Properties predicted by machine learning for real and hypothetical materials

[ML-r2SCAN] a-SiO2/a-HfO2 (Tl oxide layer, 3.6×10¹⁴ cations cm⁻²) (remark: a learned potential made the glass; this method failed a lab check; the HfO2 is largely crystalline): threshold shift = -1.157 V
[ML-r2SCAN] a-SiO2/a-HfO2 interface with Sr–Hg oxide interlayer (cation ratio 75:25) (remark: a learned potential made the glass; this method failed a lab check; the HfO2 is largely crystalline): threshold shift = -1.199 V
[ML-r2SCAN] amorphous SiO2/HfO2 with an oxide layer of 75% Li and 25% Ta (remark: a learned potential made the glass; this method failed a lab check; the HfO2 is largely crystalline): threshold shift = -0.818 V
[ML-r2SCAN] a-SiO2/a-HfO2 interface with Rb–Ta oxide interlayer (cation ratio 75:25) (remark: a learned potential made the glass; this method failed a lab check; the HfO2 is largely crystalline): threshold shift = -1.589 V
[ML-r2SCAN] a-SiO2/a-HfO2 interface with Tl–Nb oxide interlayer (cation ratio 75:25) (remark: a learned potential made the glass; this method failed a lab check; the HfO2 is largely crystalline): threshold shift = -0.978 V
[ML-r2SCAN] a-SiO2/a-HfO2 interface with Ho–W oxide interlayer (cation ratio 75:25) (remark: a learned potential made the glass; this method failed a lab check; the HfO2 is largely crystalline): threshold shift = -0.231 V
[ML-r2SCAN] a-SiO2/a-HfO2 interface with Al–Ra oxide interlayer (cation ratio 75:25) (remark: a learned potential made the glass; this method failed a lab check; the HfO2 is largely crystalline): threshold shift = -0.332 V
[ML-r2SCAN] a-SiO2/a-HfO2 interface with In–Sc oxide interlayer (cation ratio 75:25) (remark: a learned potential made the glass; this method failed a lab check; the HfO2 is largely crystalline): threshold shift = -0.135 V
[ML-r2SCAN] a-SiO2/a-HfO2 interface with Nd–Nb oxide interlayer (cation ratio 75:25) (remark: a learned potential made the glass; this method failed a lab check; the HfO2 is largely crystalline): threshold shift = -0.431 V
[ML-r2SCAN] a-SiO2/a-HfO2 interface with Sc–W oxide interlayer (cation ratio 75:25) (remark: a learned potential made the glass; this method failed a lab check; the HfO2 is largely crystalline): threshold shift = -0.123 V
[ML-r2SCAN] a-SiO2/a-HfO2 interface with Ti–Rb oxide interlayer (cation ratio 75:25) (remark: a learned potential made the glass; this method failed a lab check; the HfO2 is largely crystalline): threshold shift = -0.692 V
[ML-r2SCAN] a-SiO2/a-HfO2 interface with Ti–Mg oxide interlayer (cation ratio 75:25) (remark: a learned potential made the glass; this method failed a lab check; the HfO2 is largely crystalline): threshold shift = -0.132 V
[ML-r2SCAN] amorphous SiO2/HfO2 with an oxide layer of Ra (remark: a learned potential made the glass; this method failed a lab check; the HfO2 is largely crystalline): threshold shift = -1.120 V
[ML-r2SCAN] amorphous SiO2/HfO2 with an oxide layer of 50% Mo and 50% Sc, at 10.9×10¹⁴ cations/cm² (remark: a learned potential made the glass; this method failed a lab check; the HfO2 is largely crystalline): threshold shift = -0.162 V
[ML-r2SCAN] a-SiO2/a-HfO2 interface with Pr–Ta oxide interlayer (cation ratio 75:25) (remark: a learned potential made the glass; this method failed a lab check; the HfO2 is largely crystalline): threshold shift = -0.454 V
[ML-r2SCAN] a-SiO2/a-HfO2 (Ga oxide layer, 3.6×10¹⁴ cations cm⁻²) (remark: a learned potential made the glass; this method failed a lab check; the HfO2 is largely crystalline): threshold shift = 0.134 V